Crystal & Symmetry & System & Method & Result \\
\hline
NaCrPdO4 & Imma & - & ML-DFT-r2SCAN & shear modulus 46.9 GPa \\
Ta3V2WC & Fd-3m & (211) surface & ML-RPBE & work function 3.87 eV \\